Estimates from a network trained on simulations for possibly hypothetical materials:

compound & space group & system & method & remark & result \\
\hline
Mn2As2Au2NO7 & No. 13 & - & ML-hybrid DFT (HSE06) & - & predicted band-gap energy 2.11 eV \\
CaZrSb & P4/nmm & - & ML-DFT (r2SCAN) & - & K0 63 GPa \\
Mg8Sc9Co7Pd7 & No. 11 & - & ML-DFT (r2SCAN) & - & intraband plasma frequency 2.10 eV \\
Ga7AlO12 & No. 2 & Al-on-Ga antisite (AlGa), at the defect's most favorable μ limit & ML-r²SCAN with HSE06 band edges & further charges may be stable & formation energy (EF = Eg/2) -0.07 eV \\
TlAlO3 & No. 194 & - & ML-DFT (r2SCAN) & - & clamped-ion permittivity ε∞ computed with the r2SCAN functional 4.71 \\
GdMg4P12 & No. 204 & - & ML-DFT (r2SCAN) & - & predicted band-gap energy 0.00 eV \\
SrBeGeO4 & No. 9 & - & ML-DFT (r2SCAN) & - & K0 97 GPa \\
InGaAs2(100) [zincblende (110)] grown on CoSi2(110) & - & - & ML-r²SCAN+rVV10 & this method failed a lab check & work of separation per unit area 1.94 J/m^2 \\
Ag2Mg2F7 & No. 227 & - & ML-hybrid DFT (HSE06) & - & predicted band-gap energy 0.05 eV \\
ZrVF6 & Fm-3m & - & ML-PBEsol+U & - & static k value 5.04 \\
La2Co5C3(110) surface & No. 127 & - & ML-DFT (r2SCAN) & - & E_surf 1.53 J/m^2 \\
Sc8C3As4(12-32) surface & No. 166 & - & ML-DFT (r2SCAN) & - & E_surf 1.00 J/m^2 \\